# Output of a DFT surrogate (not simulated directly)

With ML-r2SCAN meta-GGA, we obtain for hexagonal Y$_{5}$C$_{3}$P (P6$_{3}$/mmc) a volume of 19.4 Å^3/atom.